Machine-learning estimates, not calculations

surrogate r2SCAN+rVV10 predicts that Bi₂O₂Te(112) (I4/mmm) on a BaMoO₄(101) (I4₁/a) substrate has a separation work of 0.7 J/m². surrogate r2SCAN+rVV10 predicts that Cd(0001) (P6₃/mmc) on a 6H SiC(0001)B substrate (remark: this method failed a lab check: work of separation) has a separation work of 2.1 J/m². surrogate r2SCAN+rVV10 gives PrPt₂(111) (Fd-3m) on a BaNiO₃(10-10) (P6₃/mmc) substrate (remark: this method failed a lab check: work of separation) a separation work of 3.4 J/m². surrogate r2SCAN+rVV10 gives IrGe(001) (Pnma) on a FeRh(110) (Pm-3m) substrate a separation work of 3.2 J/m².